Values estimated by a neural network for real and hypothetical materials.

ML-r2SCAN run on LiAlS2 in I-42d, #122, (110) facet, from the bulk band edges finished: E_vac − E_VBM = 6.88 eV
ML-r²SCAN+rVV10 run on Zn5Al4P4Te5 in Cmc21, #36, (310) facet finished: specific surface energy = 0.66 J m-2